A machine-learned model estimated all of the following values to approximate the stated functional; they are not calculations or measurements. Some random noise has been added.

[surrogate r2SCAN] The segregation energy (dopant energy at the best interface site minus that inside the semiconductor) for the Gd3Si5/Ge(110) heterointerface hosting one Sn atom in place of a host Ge atom (remark: an idealized interface) is -0.6 eV.
Question: For an interface between Er5Si3 (Mn5Si3 type) and Si(001) containing the Zn-on-Si substitution (remark: an idealized interface), what is the interface segregation energy in surrogate r2SCAN? Answer: -1.4 eV.
The surrogate r2SCAN prediction for the interface segregation energy of a substitutional Bi atom at the interface that Si(110) forms with Yb (fcc) (remark: an idealized interface) is -1.9 eV.
The entry for the Se-on-Ge substitution at the buried interface of Nb-covered Ge(111) (remark: an idealized interface) records the surrogate r2SCAN dopant segregation energy (best interface site relative to the semiconductor interior, negative if the interface is preferred) as about -2.8 eV.
Note on an interface between Pt (fcc) and Si(001) containing interstitial Zr (remark: an idealized interface): segregation energy (minimum dopant energy over interface sites minus its energy within the semiconductor) with surrogate r2SCAN is -3.6 eV.
With exchange and correlation described by surrogate r2SCAN, the interfacial dopant segregation energy for the Zr2Rh/Ge(111) interface with the Sb-on-Ge substitution (remark: an idealized interface) is -1.8 eV.
We report the surrogate r2SCAN segregation energy (dopant energy at the best interface site minus that inside the semiconductor) for the B-on-Si substitution in the interfacial region of amorphous Al2Ti2O7/Si(001) (remark: an idealized interface; a learned potential made the glass) as -0.25 eV.
What does surrogate r2SCAN give for the interfacial dopant segregation energy of the NbSi2 (CrSi2 type)/SiGe(001) heterointerface hosting substitutional B on the Si site (remark: an idealized interface)? about -0.55 eV.
In the surrogate r2SCAN description of Sb (arsenic type) on SiGe(110) with an extra Ti atom between lattice sites at the interface (remark: an idealized interface), the segregation energy (minimum dopant energy over interface sites minus its energy within the semiconductor) is -0.46 eV.
Result for V3Ge (relaxed from COD 1538974) on SiGe(110) with an extra H atom between lattice sites at the interface (remark: an idealized interface), surrogate r2SCAN level, segregation energy (minimum dopant energy over interface sites minus its energy within the semiconductor): about -1.61 eV.
As for Cl at an interstitial site sitting between the Re film and the Ge(001) surface (remark: an idealized interface), the minimum segregation energy (interface minus semiconductor interior, at the most favourable site) with surrogate r2SCAN comes out at -3.1 eV.
Next is interstitial Mo at the junction of YNi and Ge(110) (remark: an idealized interface), where surrogate r2SCAN puts the segregation energy (negative when the best interface site is more stable than a site inside the semiconductor) at about -2.9 eV.
The surrogate r2SCAN data give the segregation energy (best interface site versus semiconductor bulk, negative values favour pile-up) for C at an interstitial site at the boundary between Si(001) and a film of Y5Ge3 (Mn5Si3 type) (remark: an idealized interface) as -2.7 eV.
Surrogate r2SCAN | W at an interstitial site at the interface of SiGe(001) with an overlayer of Os (remark: an idealized interface) | bulk-to-interface transfer energy (dopant energy at the best interface site minus that in the semiconductor) | -2.4 eV
